Learned estimates of DFT results for known or invented materials (not calculations).

ML-r2SCAN and r2SCAN+rVV10 predicts that CsCl-type KF has an electronic permittivity of 2.10.

ML-r2SCAN+rVV10 with HSE06 band edges predicts that the tetragonal NaMgAs(001)/rhombohedral SrNiF6(11-20) heterojunction has a valence offset (film less substrate) of 3.06 eV.

ML-r2SCAN with hybrid band edges gives the a-BTmO3/SiGe interface (remark: a learned potential made the glass; this method failed a lab check; 4f levels left out) an electron barrier of 2.83 eV.

ML-r2SCAN+U gives Sn6FeVO8 (Cmmm) a hole mass of 4.6 m_e.

ML-HSE06 on a learned potential's paths predicts that O diffusion via vacancies in LaInO3 (Pnma) (ion charge: -2, path: the easiest) has a migration barrier of 0.48 eV.

ML-r2SCAN+rVV10 predicts that a (221)-oriented C13H9BF2N2S surface (Cc) has an ionization energy of 5.35 eV.

ML-r2SCAN+rVV10 gives 2L-CaThCl6 (remark: this method failed a lab check) a work of separation of 0.347 J/m².

ML-r2SCAN and r2SCAN+rVV10 gives Ba4Br3OF3 (P63mc) a static dielectric constant of 8.4.